Neural-network predictions for possibly hypothetical materials

We ran ML-DFT-r2SCAN on Sc2AuIr2 (Immm) and found that its ħω_p is 4.1 eV.

When CaV3GaSi3 (Pmm2) is calculated with ML-DFT-r2SCAN, the ħω_p is 2.0 eV.

We ran ML-DFT-r2SCAN on Sc3Pd2Zn9 (Immm) and found that its ħω_p is 3.9 eV.

When Li2RhH2 (I4/mmm) is calculated with ML-DFT-r2SCAN, the intraband plasma energy at the r2SCAN level is 5.1 eV.

When Cr2TiSe4 (Pbam) is calculated with ML-DFT-r2SCAN, the ħω_p is 1.5 eV.

When Mg2Zn2Al (Cmmm) is calculated with ML-DFT-r2SCAN, the ħω_p is 8.1 eV.

We ran ML-DFT-r2SCAN on Mg17In4Ga3Rh3 (R3) and found that its ħω_p is 3.3 eV.

We ran ML-DFT-r2SCAN on ZrRe2 (P42/mnm) and found that its ħω_p is 3.6 eV.

We ran ML-DFT-r2SCAN on La4Mn4Nb5Ga4Co5 (Fmmm) and found that its ħω_p is 1.8 eV.

When La3Pt8Bi (R3m) is calculated with ML-DFT-r2SCAN, the ħω_p is 2.5 eV.

When SrAg2Au2 (P4/mbm) is calculated with ML-DFT-r2SCAN, the ħω_p is 4.9 eV.

We ran ML-DFT-r2SCAN on RuMg (Pnma) and found that its ħω_p is 3.3 eV.